# A fitted model's guesses for real and hypothetical materials (not calculations)

With ML-r2SCAN on a learned potential's paths, we obtain for O_i diffusion in SnSr3O [Pm-3m, no. 221] (ion charge: -2, path: the easiest) a migration barrier of 0.51 eV.
With ML-r2SCAN+rVV10, we obtain for AgSrBr2Cl [P21/m, no. 11] a hole effective mass mh* of 2.58 m₀.
Calculations on a P vacancy in CaGe2P2 [P42mc, no. 105] with ML-r2SCAN with HSE06 band edges (remark: further charges may be stable) yield a (1−/0) CTL above the VBM of 0.50 eV.
Calculations on amorphous (SnO2)0.758(WO3)0.189(Ga2O3)0.053 with ML-r2SCAN (remark: a learned potential made the glass) yield a static relative permittivity of 14.1.